# Approximate values from a learned model for real and hypothetical materials

ML-PBEsol+U run on bismuth nickel oxide Bi2Ni2O5 (#15) finished: static k value = 26.8
ML-r²SCAN run on NbTiGeC (#187), neutral V_Nb center, Nb-rich finished: energy of formation = 3.57 eV
ML-r2SCAN+rVV10 run on a-P0.56Se0.25Bi0.19 (remark: a learned potential made the glass) finished: Young's modulus E = 29.7 GPa
ML-HSE run on CsPO2NH (#36) finished: estimated E_gap = 6.56 eV
ML-r2SCAN+rVV10 run on KNa3Li12Ag4Au4N8 (Pc), (010) surface finished: surface energy γ = 0.73 J/m^2
ML-r²SCAN run on rubidium aluminum oxide Rb2Al3O7 (#12), (010) surface plane finished: surface energy γ = 0.75 J/m^2
ML-r²SCAN run on barium nickel carbide BaNiC2 (#123), (001) surface plane finished: surface energy γ = 0.69 J/m^2
ML-r2SCAN+U run on scandium gallium tin oxide Sc2GaSnO6 (#73) finished: compression modulus = 173 GPa
ML-r²SCAN run on Ti-Fe-Ir compound Ti4Fe3Ir (#10) finished: plasma energy = 3.80 eV
ML-r²SCAN run on MgPtIn5 (P4/mmm) finished: E_f = -0.23 eV/atom
ML-r²SCAN run on magnesium iridium hydride MgIrH6 (#154), (10-12) surface plane finished: ionisation energy = 5.71 eV
ML-RPBE run on strontium copper nitride Sr3Cu2N (#65), (010) surface plane finished: adsorption energy of HCOO calculated with the RPBE functional = -2.85 eV